Estimates, from a fitted model

Table. ML-estimated lattice constant c [ångströms].
Ti₃Al₀.₂Ga₀.₈C₂ [No. 194] | 22.41
PrCdSn [No. 189] | 5.74
Pd₃AlGe₂ [No. 191] | 5.44
NH4Cd2AlO3Cl2 [R32] | 10.57
Co₂InSbS₆ [No. 148] | 16.64
Mg₂.₃Zn₀.₇Sb₂ [No. 164] | 7.75
CaNi₂Sn [No. 194] | 9.13
CaEu₅As₆Pt₆ [No. 194] | 9.58
NdFeMn [P63/mmc] | 7.05
Rb₃Na₂GaMo₄O₁₆ [No. 122] | 9.97
BaNiGe3 [I4mm] | 10.05
Ge₀.₃₄Sn₀.₆₆Bi₂Te₄ [No. 166] | 40.08
LuAsPb [P-62m] | 6.61
KBeSb [No. 194] | 9.40
Nd₀.₉₂Sm₀.₀₈Ag₁.₀₆S₂ [No. 129] | 8.32
LiPbClO [No. 129] | 10.12
Ruddlesden–Popper Ho₂Ti₂S₂O₅ | 22.73
SmCu2.91Al9.09 [I4/mmm] | 11.53
LaGaPt [No. 189] | 4.860
KTmEuH₂O₂ [No. 139] | 12.95
TbP₂Au₃ [No. 191] | 6.76
Fe₂Ni₀.₄Li₀.₆Ga [No. 119] | 6.02
Cs12Sr13Si10Br10O34 [R-3] | 12.08
Ge₃LiY [No. 107] | 10.37
MgMn2Ge2 [I4/mmm] | 9.20
Rb1.6Cs0.4SbBr6 [I41/amd] | 13.48
In₄Ge₃O₁₂ [No. 148] | 11.27
Tl₉NdTe₆ [No. 87] | 10.84
La₅H₂C [No. 140] | 8.89
YbSbAu0.98Sn0.02 [P63mc] | 7.86
Gd3InNiS7 [P63] | 6.12
SmMn₂Si₁.₃₆Ge₀.₆₄ [No. 139] | 11.33